* MgIrF6 (space group R-3): ML-DFT-HSE06 ion-clamped dielectric constant 2.4
* monoclinic Fr2SrThSi9S16 (space group Cc): ML-r2SCAN+rVV10 heat of formation -1.0 eV/atom
* Y3Ni4Ru2 (space group Cm), (201) surface: ML-r2SCAN+rVV10 surface energy 1.9 J/m^2
* hexagonal Pd2Si(10-10)/rhombohedral Bi2Te3(0001): ML-r2SCAN+rVV10 with HSE06 band edges (remark: this method failed a lab check) Φ_Bn -0.7 eV
* orthorhombic ZnGeN2(010)/tetragonal Si3Ge(112) [diamond structure (110)] interface: ML-r2SCAN+rVV10 (remark: this method failed a lab check) ideal work of separation 2.6 J/m^2
* LaGaO3–BiScO3 heterointerface grown on LaAl0.75Y0.25O3(001): an ML model of a dielectric-dependent hybrid with spin–orbit coupling (remark: this method failed a lab check) CBO (BiScO3 − LaGaO3) -1.1 eV
* GdReAl2 (space group Amm2): ML-DFT-r2SCAN predicted energy gap 0.0 eV
* P6322 BaAl2O4(0001) on Pmn21 Ag3AsS4(010): ML-r2SCAN+rVV10 with HSE06 band edges VBO (BaAl2O4 − Ag3AsS4) -1.6 eV